# Output of a DFT surrogate for materials that may not exist

## glassy Si–Sr–O–N (30.5 at.% Si, 10.2 at.% Sr, 35.6 at.% O and 23.7 at.% N)
ML-HSE results
remark: a learned potential made the glass
predicted gap with tail states: 4.21 eV

## glassy Si–Al–O–N (29.2 at.% Si, 7.8 at.% Al, 49.2 at.% O and 13.9 at.% N)
ML-HSE results
remark: a learned potential made the glass
predicted gap with tail states: 4.97 eV

## amorphous Mg53As44Ti3 oxide
ML-r²SCAN results
remark: a learned potential made the glass
predicted gap with tail states: 3.49 eV

## amorphous In94Ti6 oxynitride with 26% N
ML-HSE results
remark: a learned potential made the glass
predicted gap with tail states: 2.52 eV

## glassy Ge–Al–La–O–N (17.1 at.% Ge, 12.6 at.% Al, 11 at.% La, 39.2 at.% O and 20.2 at.% N)
ML-HSE results
remark: a learned potential made the glass
predicted gap with tail states: 3.85 eV

## glassy Al–Ti–O–N (37.2 at.% Al, 5.1 at.% Ti, 40.9 at.% O and 16.7 at.% N)
ML-r²SCAN results
remark: a learned potential made the glass
predicted gap with tail states: 2.36 eV

## glassy Si–Ti–Sr–O (24.1 at.% Si, 5.9 at.% Ti, 4.9 at.% Sr and 65 at.% O)
ML-HSE results
remark: a learned potential made the glass
predicted gap with tail states: 4.63 eV

## amorphous Mg48Si35Pm17 oxynitride with 20% N
ML-r²SCAN results
remark: a learned potential made the glass
predicted gap with tail states: 3.25 eV